Task: estimate the ML-r2SCAN meta-GGA result for the (001) surface of CaY6Mn4O20 (P-1, no. 2).
Answer: ionization energy 4.99 eV

Q: What does an ML model of a learned potential give for amorphous Al40Mg38Si22 oxide?
A: The density is 2.74 g/cm³.

Q: What does ML-r2SCAN meta-GGA give for Pa3Tc2RuSn3 (P-62m)?
A: The bulk modulus is 149 GPa.

Q: What does an ML model of the study of a defect (r2SCAN, against HSE06's band edges, with one trapped carrier's self-interaction removed) give for Au on Cd's site in Cd2SnSiP4 (I-4) (remark: further charges may be stable)?
A: The defect's formation energy in mid-gap, under the growth that favours it is 0.82 eV.

Task: estimate the ML-r2SCAN with HSE06 band edges result for a vacancy on the O sublattice in barium aluminum oxide (P6_3, no. 173) (growth conditions most conducive to defect formation) (remark: further charges may be stable).
Answer: formation energy with Fermi level in mid gap 0.19 eV

Q: What does ML-r2SCAN, quasi-harmonic to first order give for Sc3AuN (Pm-3m, no. 221)?
A: The mean linear thermal expansion at 300 K by r2SCAN is 8.8 10⁻⁶/K.

Q: What does ML-r2SCANh give for ZnMn2SnN4 (Pc)?
A: The electronic permittivity is 9.1.

Q: What does ML-r2SCAN meta-GGA give for NbGe2 on AlP(110)?
A: The interface energy is 1.30 J/m².